Calculated results with some random noise added

Formula; Space group; Case; Functional; Remark; Result
bixbyite In2O3; Ia-3; C on O's site next to Sn on In's site; approximate HSE06; "C_O–Sn_In(+5) may not be converged; the host may rearrange around C_O(+4)"; binding energy (positive if bound) for (C_O-Sn_In)⁵⁺ from C_O⁴⁺ + Sn_In⁺ -0.91 eV
ferroelectric orthorhombic hafnium(IV) oxide; -; Y-Ta pair (Y_Hf–Ta_Hf); approximate HSE06; "some electrons of Ta_Hf–Y_Hf(-6) may be the host's own; Ta_Hf–Y_Hf(-6) may not be converged; some electrons of Ta_Hf(-5) may be the host's own; Ta_Hf(-5) may not be converged"; binding energy (positive if bound) for n-type limit, E_F = E_c -0.19 eV
zinc-blende InP; F-43m; S on P's site next to a vacancy of In; approximate HSE06; "S_P–v_In can rearrange into a lower defect; v_In(0) can rearrange into a lower defect; the host may rearrange around v_In(0); v_In can rearrange into a lower defect"; binding energy (positive if bound) for neutral pair from neutral constituents 1.89 eV
ZrSiO4; I41/amd; vacancy of Zr next to interstitial H; approximate HSE06; "the host may rearrange around v_Zr–H_i(0); the host may rearrange around v_Zr(0)"; binding energy (positive if bound) for neutral pair from neutral constituents 6.45 eV
InGaZnO4; P2/m; Al on Ga's site next to interstitial H, an ordered alloy; approximate HSE06; -; binding energy (positive if bound) for neutral pair from neutral constituents 0.18 eV
zinc-blende GaAs; F-43m; O on As's site next to O on As's site; approximate HSE06; "the host may rearrange around O_As–O_As(0); the host may rearrange around O_As(-1)"; binding energy (positive if bound) for (O_As-O_As)⁰ from O_As⁻ + O_As⁺ 1.19 eV
α-Al2O3; R-3c; C on Al's site next to a vacancy of Al; approximate HSE06; v_Al can rearrange into a lower defect; binding energy (positive if bound) for neutral pair from neutral constituents 4.94 eV
elemental silicon; -; Cr-Al pair (Crᵢ–Al_Si); approximate HSE06; -; binding energy (positive if bound) for (Al_Si-Crᵢ)⁰ from Al_Si⁻ + Crᵢ⁺ 0.59 eV
rhombohedral LaAlO3; R-3c; vacancy of Al next to a vacancy of O; approximate HSE06; -; binding energy (positive if bound) for (V_Al-V_O)²⁻ from V_Al³⁻ + V_O⁺ 1.37 eV
zinc monoxide; -; Li-Ag pair (Liᵢ–Ag_Zn); approximate HSE06; -; binding energy (positive if bound) for n-type limit, E_F = E_c 0.93 eV
4H-carborundum; -; F-F pair (Fᵢ–Fᵢ); approximate HSE06; -; binding energy (positive if bound) for (Fᵢ-Fᵢ)⁰ from Fᵢ⁻ + Fᵢ⁺ 1.6 eV
beta-trisilicon tetranitride; -; Si-O pair (Si_N–O_N); approximate HSE06; the host may rearrange around O_N(0); binding energy (positive if bound) for (O_N-Si_N)⁻ from O_N⁰ + Si_N⁻ 0.56 eV
cubic diamond (carbon); -; Be–vacancy pair (V_C–Be_C); approximate HSE06; -; binding energy (positive if bound) for neutral pair from neutral constituents 4.75 eV
alpha-quartz silicon(IV) oxide; -; K-B pair (Kᵢ–B_Si); approximate HSE06; -; binding energy (positive if bound) for neutral pair from neutral constituents 6.75 eV
wurtzite GaN; P63mc; Fe on Ga's site next to Sc on Ga's site; approximate HSE06; -; binding energy (positive if bound) for (Fe_Ga-Sc_Ga)⁰ from Fe_Ga⁰ + Sc_Ga⁰ -0.13 eV
hexagonal lanthanum sesquioxide; -; vacancy-N pair (V_O–N_O); approximate HSE06; "the host may rearrange around N_O(+2); a level of N_O–v_O may be missing"; binding energy (positive if bound) for (N_O-V_O)⁴⁺ from N_O²⁺ + V_O²⁺ -0.58 eV